Estimated by a model fitted to DFT

Compound & Space group & System & Functional & Remark & Result \\
\hline
diamond-cubic Ge & Fd-3m & S on Ge's site next to interstitial Li & ML-estimated HSE06 & shallow levels aren't counted & +1/-1 ionization level above the VBM 0.73 eV \\
corundum (Al2O3) & - & first-neighbour pair formed by the K_Al substitutional defect and the C_Al substitutional defect & ML-predicted HSE06 & shallow levels aren't counted & ε(-2/-3) referenced to the valence band edge 5.83 eV \\
4H-SiC & - & As replacing Si adjacent to vanadium replacing C & estimated HSE06 & shallow levels aren't counted & trap level E$_{t}$ − E$_{v}$ (2+/+) 1.25 eV \\
w-AlN & - & scandium substituting for aluminum next to substitutional yttrium on the aluminum sublattice & ML-predicted HSE06 & shallow levels aren't counted & 0/-1 thermodynamic level (from VBM) 5.48 eV \\